Estimated by a model fitted to DFT

1. Fm-3m Co2MnGe (111)/Fm-3m Cs2SnCl6 (110) interface: ML-estimated r²SCAN+rVV10 (remark: this method failed a lab check: work of separation) work of separation W_sep 1.11 J m-2
2. I41/a HfGeO4 (001)/Fm-3m ThO2 (111) interface: ML-estimated r²SCAN+rVV10 work of separation W_sep 1.76 J m-2
3. Cd (0001)/tetragonal zirconia-type ZrO2 (001) interface: ML-estimated r²SCAN+rVV10 (remark: this method failed a lab check: a work of adhesion's change between two substrates) work of separation W_sep 0.55 J m-2
4. Ga (010)/Y2Si2O7 (111) interface: ML-estimated r²SCAN+rVV10 (remark: this method failed a lab check: a work of adhesion's change between two substrates) work of separation W_sep 0.62 J m-2
5. R-3m PtTe (0001)/Pnma BaCu2S2 (101) interface: ML-estimated r²SCAN+rVV10 (remark: this method failed a lab check: work of separation) work of separation W_sep 0.64 J m-2
6. Fm-3m Rh (110)/P-4m2 InGaAs2 (100) [zincblende (110)] interface: ML-estimated r²SCAN+rVV10 (remark: this method failed a lab check: work of separation) work of separation W_sep 3.39 J m-2
7. R-3m YOF (0001)/P-3m1 Nd2O3 (0001) interface: ML-estimated r²SCAN+rVV10 work of separation W_sep 1.43 J m-2
8. TiAl(101) on HfSi(111) (FeB structure): ML-estimated r²SCAN+rVV10 (remark: this method has passed no lab check, and failed one on pairs that react) work of separation W_sep 3.08 J m-2